Values estimated by a neural network for possibly hypothetical materials (not calculations)

We ran ML-HSE06 hybrid DFT on non-crystalline (Al2O3)0.639(GeO2)0.361 (remark: a learned potential made the glass) and found that its predicted band gap including tail states is 4.93 eV.

We ran ML-r2SCAN+D3 on non-crystalline Si5As17Sb9S69 (at.%) (remark: a learned potential made the glass) and found that its predicted bandgap without tail states is 2.03 eV.

When amorphous Al45Sc25Si25Mg5 oxynitride with 13% N is calculated with ML-r2SCAN meta-GGA (remark: a learned potential made the glass), the predicted band gap including tail states is 3.49 eV.

We ran ML-HSE06 hybrid DFT on non-crystalline (SiO2)0.889(La2O3)0.111 (remark: a learned potential made the glass) and found that its predicted band gap including tail states is 5.84 eV.

We ran ML-HSE06 hybrid DFT on non-crystalline (TiO2)0.43(MgO)0.35(SiO2)0.22 (remark: a learned potential made the glass) and found that its predicted band gap including tail states is 4.32 eV.

We ran ML-r2SCAN meta-GGA on amorphous Y53Si47 oxynitride with 20% N (remark: a learned potential made the glass) and found that its predicted band gap including tail states is 3.68 eV.

We ran ML-HSE06 hybrid DFT on non-crystalline (SiO2)0.93(Sc2O3)0.043(La2O3)0.027 (remark: a learned potential made the glass) and found that its predicted band gap including tail states is 5.99 eV.

When non-crystalline Al0.47Si0.4Sr0.13O1.515N0.08 is calculated with ML-HSE06 hybrid DFT (remark: a learned potential made the glass), the predicted band gap including tail states is 4.88 eV.

We ran ML-r2SCAN+D3 on non-crystalline Sb24Te63Se13 (at.%) (remark: a learned potential made the glass) and found that its predicted bandgap without tail states is 0.90 eV.

When non-crystalline Ge22Si14Te64 (at.%) is calculated with ML-r2SCAN+D3 (remark: a learned potential made the glass), the predicted bandgap without tail states is 1.04 eV.

When amorphous Si84Sc16 oxide is calculated with ML-r2SCAN meta-GGA (remark: a learned potential made the glass), the predicted band gap including tail states is 4.58 eV.

When amorphous silicon aluminum lanthanum oxynitride (Al/(Si+Al+La) = 0.13, La/(Si+Al+La) = 0.08, N/(N+O) = 0.4) is calculated with ML-r2SCAN meta-GGA (remark: a learned potential made the glass), the predicted band gap including tail states is 3.29 eV.

When non-crystalline (SiO2)0.889(La2O3)0.056(Y2O3)0.028(Sc2O3)0.028 is calculated with ML-HSE06 hybrid DFT (remark: a learned potential made the glass), the predicted band gap including tail states is 5.89 eV.

We ran ML-HSE06 hybrid DFT on amorphous Si58Sc37Y5 oxide (remark: a learned potential made the glass) and found that its predicted band gap including tail states is 5.63 eV.

We ran ML-r2SCAN meta-GGA on non-crystalline Si0.72Al0.28O1.284N0.384 (remark: a learned potential made the glass) and found that its predicted band gap including tail states is 3.90 eV.

When amorphous Ta49Si27Al24 oxynitride with 11% N is calculated with ML-r2SCAN meta-GGA (remark: a learned potential made the glass), the predicted band gap including tail states is 3.08 eV.

When amorphous As22Ge17S61 is calculated with ML-HSE06 hybrid DFT (remark: a learned potential made the glass), the predicted bandgap without tail states is 2.90 eV.

When amorphous As28Sb16S56 is calculated with ML-r2SCAN+D3 (remark: a learned potential made the glass), the predicted bandgap without tail states is 1.92 eV.

When amorphous Si81Al10Ta9 oxide is calculated with ML-r2SCAN meta-GGA (remark: a learned potential made the glass), the predicted band gap including tail states is 4.16 eV.

When non-crystalline Ga10As60Se30 (at.%) is calculated with ML-HSE06 hybrid DFT (remark: a learned potential made the glass), the predicted bandgap without tail states is 1.79 eV.

When amorphous Si45Y31Ti24 oxide is calculated with ML-HSE06 hybrid DFT (remark: a learned potential made the glass), the predicted band gap including tail states is 4.63 eV.

We ran ML-HSE06 hybrid DFT on non-crystalline (SiO2)0.618(TiO2)0.335(La2O3)0.047 (remark: a learned potential made the glass) and found that its predicted band gap including tail states is 4.67 eV.

When amorphous Sb54Ge8S27Se11 is calculated with ML-HSE06 hybrid DFT (remark: a learned potential made the glass), the predicted bandgap without tail states is 1.50 eV.

When non-crystalline Ge0.84Mg0.16O1.384N0.304 is calculated with ML-r2SCAN meta-GGA (remark: a learned potential made the glass), the predicted band gap including tail states is 2.82 eV.